Output of a DFT surrogate for materials that may not exist (not calculations):

Calculations on a neutral In vacancy in Pd3In (P63/mmc) with ML-r²SCAN yield a change of the net moment by a vacancy of 0.001 μB.
Calculations on the V$_{\mathrm{S}}^{0}$ defect in tetragonal Ca$_{4}$HfBe$_{2}$ZnCu$_{4}$S$_{13}$ (#82) with ML-r2SCAN+rVV10 yield a change of the net moment by a vacancy of 0.005 μB.
Calculations on V_Na (q = 0) in orthorhombic NaPtUSe3 (sodium platinum uranium selenide) (Cmcm, orthorhombic) with ML-r²SCAN yield a change of the net moment by a vacancy of 0.005 μB.
With ML-r²SCAN, we obtain for the V$_{\mathrm{Fe}}^{0}$ defect in rhombohedral Sn$_{2}$FeIr$_{3}$ (#166) a change of the net moment by a vacancy of 3.418 μB.
Calculations on a neutral N vacancy in HfCrN (Pmn21) with ML-r²SCAN yield a change of the net moment by a vacancy of 0.056 μB.
Calculations on a neutral O vacancy in Ca3Lu2O9 (R-3m) with ML-r²SCAN yield a change of the net moment by a vacancy of -0.016 μB.
Calculations on the V$_{\mathrm{Au}}^{0}$ defect in tetragonal Au$_{5}$InSi (#123) with ML-r²SCAN yield a change of the net moment by a vacancy of -0.002 μB.
Calculations on the V$_{\mathrm{S}}^{0}$ defect in rhombohedral Sr$_{3}$Mg$_{2}$As$_{2}$S$_{2}$ (#166) with ML-r2SCAN+rVV10 yield a change of the net moment by a vacancy of 0.002 μB.
With ML-r2SCAN+rVV10, we obtain for the V$_{\mathrm{Te}}^{0}$ defect in trigonal Au$_{3}$In$_{2}$Te$_{4}$ (#164) a change of the net moment by a vacancy of -0.001 μB.
With ML-r2SCANh, we obtain for a neutral O vacancy in LiGaGeO4 (P4122) a change of the net moment by a vacancy of 0.000 μB.
Calculations on the V$_{\mathrm{Y}}^{0}$ defect in orthorhombic YAl (#55) with ML-r²SCAN yield a change of the net moment by a vacancy of 0.001 μB.
With ML-r2SCAN+rVV10, we obtain for the V$_{\mathrm{S}}^{0}$ defect in tetragonal K$_{7}$BiS$_{2}$ (#109) a change of the net moment by a vacancy of 0.002 μB.